Q: What does ML-hybrid DFT (HSE06) give for CdP2 (I4122)?
A: The optical dielectric constant is 9.4.

Task: estimate the ML-hybrid DFT (HSE06) result for K7Nb(CO3)6 (R-3).
Answer: optical dielectric constant 2.41

Q: What does ML-hybrid DFT (HSE06) give for MgCd2Hg3Te6 (P-4m2)?
A: The optical dielectric constant is 8.5.

Task: estimate the ML-r2SCAN and r2SCAN+rVV10 result for Ac₅Sb₄F₃ (C2).
Answer: optical dielectric constant 10.3